Output of a DFT surrogate for materials that may not exist (not first-principles results):

When the (111) surface plane of Sr₂CaEuO₄F (P4/mbm) is calculated with ML-DFT (r2SCAN), the specific surface energy is 0.89 J m-2. When the In₀.₅₆₂₅Ga₀.₄₃₇₅As/In₀.₂₅Al₀.₇₅As₀.₆₂₅P₀.₃₇₅ interface, pseudomorphic on In₀.₇₅Al₀.₂₅As(001) is calculated with ML-HSE06+SOC (remark: this method failed a lab check), the valence band lineup (first layer measured from the second layer) is 0.33 eV. When the InAs₀.₃₇₅P₀.₆₂₅/In₀.₅Al₀.₅As₀.₆₂₅P₀.₃₇₅ interface, pseudomorphic on InP(001) is calculated with ML-HSE06+SOC (remark: this method failed a lab check), the conduction band lineup (second layer measured from the first layer) is 0.57 eV. We ran ML-r2SCAN+rVV10 on non-crystalline lanthanum zirconium titanium hafnium oxide (Zr/(La+Zr+Ti+Hf) = 0.22, Ti/(La+Zr+Ti+Hf) = 0.22, Hf/(La+Zr+Ti+Hf) = 0.09) (remark: a learned potential made the glass) and found that its Young's modulus E is 102 GPa.